Cd₃CSe₂I₂Br₄ (room temperature) — ML-estimated lowest direct gap: 2.52 eV
BaPO₃ (room temperature) — ML-estimated lowest direct gap: 5.90 eV
LaSeI (room temperature) — ML-estimated lowest direct gap: 2.49 eV
TbBrS (room temperature) — ML-estimated lowest direct gap: 3.77 eV